Surrogate-model predictions for materials that may not exist

formula & symmetry & method & result \\
\hline
gold gallium germanide Au$_2$Ga$_2$Ge & No. 194 & ML-r²SCAN & cohesive energy 3.39 eV/atom \\
Tl$_2$VIn$_4$Br$_2$Cl$_{12}$ & No. 162 & ML-r²SCAN+U+rVV10 shifted to the HSE06 gap & refractive index at 589 nm (across c) 1.94 \\
Sc-Nb-Ru compound Sc$_3$NbRu$_4$ & No. 139 & ML-r²SCAN & elastic constant (C44) 66.8 GPa \\
K$_3$VO$_3$Se & No. 11 & ML-r²SCAN & universal anisotropy index 0.89 \\